Estimates, from a fitted model

For each compound: ML-estimated band gap energy [eV]; ML-estimated Debye temperature [K]
Ge₂.₄Si₀.₆N₄ 3.71 680
Ag₂HgGeS₄ 1.82 204
BaCd1.96Hg0.04P2 1.32 268
LiCr₄GaSe₈ 0.98 268
LiCo₀.₇Mn₁.₃O₄ 1.45 505
LaCo₀.₆Fe₀.₄O₃ 0.93 418
KTb2Cr2SbO8 2.34 441
Nd₃Ga₀.₂₅B₀.₇₅WO₉ 3.82 376
V2MgTa2O11 2.69 429
TbBiW₂O₉ (Pnma) 3.23 322
PtI₂ 1.66 120
Gd₃As₄S₁₀ 1.93 250
Na2CdGe2O6 3.86 360
C₂N₆Sr₄Zn 3.17 316
Cs₀.₄K₁.₆TeCl₆ 2.56 164
Hg3N2 0.90 140
K₅P(S₂Cl)₂ 3.57 216
Al₀.₄Cd₀.₉Sb₀.₁Te₀.₆ 1.44 172
SrSb₀.₀₅Cl₀.₉₅F 6.71 304
Cs₂KSbI₆ 1.83 104
Bi₀.₄₅Sb₁.₅₅Se₂.₇₃S₀.₂₇ 0.99 176
MgSe₀.₇O₀.₃ (F4̄3m) 4.06 378
BaAg2SiS4 2.40 223
Cs3Bi2Te9 0.72 129